To the reader: each result here is what a machine-learned model estimates the named functional would give, not a calculation or measurement. Some random noise has been added.

In ML-estimated HSE06, the neutral-pair binding energy (positive when the pair is more stable than its separate neutral parts) associated with a complex of substitutional N on the Si site and Bi at a site normally held by Si at nearest-neighbour separation in silicon is 1.7 eV.
The ML-estimated HSE06 functional places the pair dissociation energy (energy needed to split the neutral pair into isolated neutral defects) for the Se_S substitutional defect immediately neighbouring Cr on the Mo sublattice in MoS2 (P63/mmc) at 0.3 eV.
The table lists the ML-estimated HSE06 pair stabilization energy (energy saved by combining two neutral defects into a neutral complex) for N at a site normally held by Te next to an extra Sc atom between lattice sites in zinc-blende ZnTe as 2.4 eV.
At the ML-estimated HSE06 level, the binding energy (energy released when two neutral defects form a neutral pair) for a complex of substitutional Ni on the Ga site and substitutional Na on the Ga site at nearest-neighbour separation in zinc-blende GaAs is 0.31 eV.
ML-estimated r2SCAN puts the dopant segregation energy for the Nb_i defect at the amorphous Lu0.8Ti0.2O1.6/Si(001) interface (remark: an idealized interface; a learned potential made the glass) at about 0.1 eV.
In ML-estimated r2SCAN, the interfacial work of separation (both surfaces relaxed, impurity retained by the one that binds it more strongly) associated with the Au(111)/rutile-type OsO2(110) stack with F at a coverage of 2/3 ML between the layers (remark: not checked against measurements) is about 1.0 J/m².
Within ML-estimated r2SCAN, the interfacial dopant segregation energy for Se on the Si sublattice at the interface that Si(110) forms with Er3Si5 (AlB2 type with ordered vacancies) (remark: an idealized interface) comes to -4.5 eV.
